Surrogate-model predictions for materials that may not exist (not calculations).

Within ML-r²SCAN+rVV10 with HSE06 band edges, the Si-terminated La2SiO5(010)/Cu3Au(111) interface is found to have a Schottky barrier to the conduction band of 2.47 eV.
Cmcm TiSi2(021) on F-43m InP(110) was studied in ML-r²SCAN+rVV10 (remark: this method failed a lab check), where its separation work equals 1.23 J/m^2.
Within ML-r²SCAN+rVV10, BeGa2Te2 in Ibam is found to have an electron effective mass of 0.29 m₀.
Within an ML model of a learned potential, amorphous Ge31Sb8Si13Se27S21 is found to have a specific mass of 3.76 g/cm³.
Eu2Sc3Zn4Bi in P31m was studied in ML-r²SCAN+rVV10 (remark: without LO-TO splitting), where its highest phonon wavenumber at q = 0 (without LO–TO splitting) equals 214 cm^-1.
the orthorhombic As2O5(100)/rock-salt MgO(100) interface was studied in ML-r²SCAN+rVV10 (remark: this method failed a lab check), where its separation work equals 1.03 J/m^2.
Within ML-DFT (r2SCAN), Sc2CoPtC in I4/mmm is found to have a G-modulus of 72 GPa.
Within ML-DFT (r2SCAN), ordered Sr2.5Ca0.5AlS4F in Fmm2 is found to have an effective hole mass of 1.74 m₀.
Within ML-DFT (r2SCAN), CaRhSb2 in P4/nmm is found to have an orientation-averaged linear expansion coefficient α(300 K) of 15.6 10⁻⁶/K.
Within ML-r²SCAN+rVV10, the CsCl-type HoHg(110)/B1 KI(110) interface, fit 3 (remark: this method failed a lab check) is found to have a separation work of 0.47 J/m^2.
the Bi(01-12)/single-layer InSe junction was studied in ML-r²SCAN+rVV10 with HSE06 band edges (remark: this method failed a lab check), where its Schottky barrier to the conduction band equals 0.22 eV.
Within ML-hybrid DFT (HSE06), a-Sr0.5Si0.39Ti0.11O0.8N0.47 (remark: a learned potential made the glass) is found to have an estimated band gap including tail states of 3.49 eV.